A fitted model's guesses for materials that may not exist

With ML-r²SCAN+rVV10, we obtain for Co(0001)/monolayer Sb2Te3 a work of adhesion W_adh for rigid separation of 1.46 J/m^2.